Properties predicted by machine learning for materials that may not exist

Q: What does ML-DFT-r2SCAN give for Cs2PaSe3 in Cmcm?
A: The highest LO phonon frequency at Γ is 210 cm^-1.

Q: What does ML-DFT-r2SCAN give for Ba2AgF8 in Immm?
A: The highest LO phonon frequency at Γ is 582 cm^-1.